Neural-network predictions for real and hypothetical materials (not calculations).

| Crystal | Method | Remark | Result |
|---|---|---|---|
| KTa<sub>0.5</sub>Sb<sub>0.5</sub>O<sub>3</sub>/NaSbO<sub>3</sub>, strained to KTa<sub>0.5</sub>Nb<sub>0.5</sub>O<sub>3</sub> (001) | an ML model of a dielectric-dependent hybrid + spin-orbit coupling | this method failed a lab check | barrier height for electrons going from KTa<sub>0.5</sub>Sb<sub>0.5</sub>O<sub>3</sub> to NaSbO<sub>3</sub> -2.29 eV |
| BaHf0.75Ti0.25O3/Y0.5Bi0.5Al0.25Sc0.75O3 on Sr0.5Pb0.5Zr0.5Sn0.5O3(001) | an ML model of a dielectric-dependent hybrid + spin-orbit coupling | this method failed a lab check | barrier height for electrons going from BaHf<sub>0.75</sub>Ti<sub>0.25</sub>O<sub>3</sub> to Y<sub>0.5</sub>Bi<sub>0.5</sub>Al<sub>0.25</sub>Sc<sub>0.75</sub>O<sub>3</sub> 0.53 eV |